Al2 Bi1 Se4 [P4/nnc] by ML-DFT (r2SCAN) -> E_g (r2SCAN, no SOC) 2.6 eV
Hf1 Lu2 S6 Sn1 [Pm] by ML-DFT (r2SCAN) -> E_g (r2SCAN, no SOC) 1.1 eV